Approximate values from a learned model for known or invented materials:

When KPrS2 (0001) (R-3m) on a CaMg2As2 (0001) (P-3m1) substrate, fit 3 is calculated with ML-r²SCAN+rVV10, the interface dipole (ID) is -1.4 eV.

We ran ML-r²SCAN on Sc3RuRh2 in Pmmm and found that its spin polarisation P(EF) is 10 %.

When BaMgLa2Al2Si2O12 in C2 is calculated with ML-r²SCAN, the magnetic moment is 0.00 μB per atom.

We ran ML-r²SCAN with HSE06 band edges on Zr on La's site in La2SiO5 in P21/c (remark: further charges may be stable) and found that its transition level ε(0/-1) measured down from the CBM is 0.5 eV.

We ran ML-r²SCAN on In2Cu2SnB2O10 in C2/m, monoclinic and found that its lattice vibrational free energy at 1000 K is -171 meV/atom.

When BiGdOs2As2O2 in P4mm, tetragonal is calculated with ML-r²SCAN, the mass per unit volume is 11 g cm⁻³.

We ran ML-r²SCAN on the (110) surface of Mn3Cd3AsPSe9 in P42nm and found that its predicted electronic band gap of the surface is 0.5 eV.

We ran ML-r²SCAN on C17H16ClIO in P21 and found that its r²SCAN energy gap without spin-orbit interaction is 3.2 eV.